| crystal | space group | case | method | remark | result |
|---|---|---|---|---|---|
| trigonal Cs3CeUTe4Se | P-3m1 | tellurium-on-cesium antisite defect, in the growth that favours it most | ML-r2SCAN+rVV10 with HSE06 band edges | further charges may be stable | formation energy with the Fermi level at midgap 1.38 eV |
| monoclinic TaYAs (20-1) | C2/m | - | an ML model of the study of adsorption in HSE06+D4 (starting from r2SCAN's structures) | - | HSE06+D4 adsorption energy of hydrogen -1.17 eV |